Learned estimates of DFT results for materials that may not exist (not first-principles results)

When Mo5Ti5V2 [C2/m, monoclinic] is calculated with ML-r2SCAN, the sound velocity vT (shear mode) is 2.73 km s⁻¹.
When CuRhMg3 [Cmcm, orthorhombic] is calculated with ML-r2SCAN, the sound velocity vT (shear mode) is 2.65 km s⁻¹.
We ran ML-r2SCAN on Al6PdPt2 [P-3m1, trigonal] and found that its sound velocity vT (shear mode) is 2.33 km s⁻¹.
When Hg2AsPSe6 [R-3] is calculated with ML-r²SCAN+rVV10, the sound velocity vT (shear mode) is 1.34 km s⁻¹.
We ran ML-r2SCAN on Au8Pd6V5Sc8 [I4mm, tetragonal] and found that its sound velocity vT (shear mode) is 2.21 km s⁻¹.
We ran ML-r2SCAN on MgNb3O6 [Immm] and found that its sound velocity vT (shear mode) is 3.86 km s⁻¹.
We ran ML-r2SCAN on Y2Ir6In [I-43d] and found that its sound velocity vT (shear mode) is 2.11 km s⁻¹.
We ran ML-r2SCAN on Sc2FeAgIr [P4/mmm] and found that its sound velocity vT (shear mode) is 2.35 km s⁻¹.